Surrogate-model predictions

Calculations on calcium on the aluminum site neighboring phosphorus on the aluminum site in corundum (Al2O3) with estimated HSE06 hybrid DFT (remark: shallow levels aren't counted) yield a (-3/-5) level's depth below the conduction band minimum of 0.39 eV.

With ML-HSE06 hybrid DFT, we obtain for Fe on Hf's site next to Si on Hf's site in monoclinic HfO2 (P21/c) (remark: shallow levels aren't counted) a (+3/+2) level relative to the valence band maximum of 0.07 eV.